- Zr-Fe metallic glass (37 at.% Fe, balance Zr, 2.836 g/cc): ML-r2SCAN+rVV10 (remark: a learned potential made the glass) Young's modulus E 108 GPa
- amorphous Fe53B43N4 at 1.812 g/cm³: ML-r2SCAN+rVV10 (remark: a learned potential made the glass) Young's modulus E 199 GPa
- amorphous Zr65P19Co16: ML-r2SCAN (remark: a learned potential made the glass; the modulus is about 15% above a fully relaxed glass's) Young's modulus E 109 GPa
- amorphous In56Hf35Sn9 oxide: ML-r2SCAN+rVV10 (remark: a learned potential made the glass) Young's modulus E 121 GPa
- W-P-Pt metallic glass (20 at.% P and 9 at.% Pt, balance W): ML-r2SCAN (remark: a learned potential made the glass; the modulus is about 15% above a fully relaxed glass's) Young's modulus E 210 GPa
- amorphous Si89Sr11 oxynitride with 25% N: ML-r2SCAN+rVV10 (remark: a learned potential made the glass) Young's modulus E 95 GPa
- amorphous tantalum strontium hafnium scandium oxide (Ta0.71Sr0.13Hf0.11Sc0.05O2.2): ML-r2SCAN+rVV10 (remark: a learned potential made the glass) Young's modulus E 92 GPa
- amorphous Zr37Hf32Y23Ti8 oxide: ML-r2SCAN+rVV10 (remark: a learned potential made the glass) Young's modulus E 135 GPa
- a-B-Al-O (cation ratio B:Al = 67:33): ML-r2SCAN+rVV10 (remark: a learned potential made the glass) Young's modulus E 55 GPa
- amorphous niobium silicon tantalum oxide (Nb0.75Si0.18Ta0.07O2.41): ML-r2SCAN+rVV10 (remark: a learned potential made the glass) Young's modulus E 64 GPa
- amorphous Fe oxynitride with 85% N: ML-r2SCAN+rVV10 (remark: a learned potential made the glass) Young's modulus E 130 GPa
- amorphous S63Si16P11In10 oxide: ML-r2SCAN+rVV10 (remark: a learned potential made the glass) Young's modulus E 46.6 GPa
- a-Sb-As-Te (35 at.% As and 29 at.% Te, balance Sb): ML-r2SCAN+rVV10 (remark: a learned potential made the glass) Young's modulus E 26.1 GPa
- a-Te-Se-Ge (34 at.% Se and 31 at.% Ge, balance Te): ML-r2SCAN+rVV10 (remark: a learned potential made the glass) Young's modulus E 18.7 GPa
- amorphous titanium aluminum oxide (Ti0.63Al0.37O1.815): ML-r2SCAN+rVV10 (remark: a learned potential made the glass) Young's modulus E 138 GPa
- amorphous C74B26 at 2.167 g/cm³: ML-r2SCAN+rVV10 (remark: a learned potential made the glass) Young's modulus E 257 GPa
- a-P-As-B-Sb (27 at.% As, 18 at.% B and 4 at.% Sb, balance P): ML-r2SCAN+rVV10 (remark: a learned potential made the glass) Young's modulus E 54 GPa
- amorphous titanium aluminum oxide (Ti0.64Al0.36O1.82): ML-r2SCAN+rVV10 (remark: a learned potential made the glass) Young's modulus E 138 GPa
- amorphous Co53B47: ML-r2SCAN (remark: a learned potential made the glass; the modulus is about 15% above a fully relaxed glass's) Young's modulus E 231 GPa
- a-Te-P (23 at.% P, balance Te): ML-r2SCAN+rVV10 (remark: a learned potential made the glass) Young's modulus E 19.8 GPa
- amorphous aluminum silicon boron oxide (Al0.56Si0.28B0.16O1.64): ML-r2SCAN+rVV10 (remark: a learned potential made the glass) Young's modulus E 96 GPa
- amorphous In75La25 oxide: ML-r2SCAN+rVV10 (remark: a learned potential made the glass) Young's modulus E 95 GPa
- amorphous magnesium tellurium gallium lanthanum oxide (Mg0.37Te0.34Ga0.16La0.13O1.485): ML-r2SCAN+rVV10 (remark: a learned potential made the glass) Young's modulus E 73 GPa
- a-Zr-Se (49 at.% Se, balance Zr): ML-r2SCAN+rVV10 (remark: a learned potential made the glass) Young's modulus E 87 GPa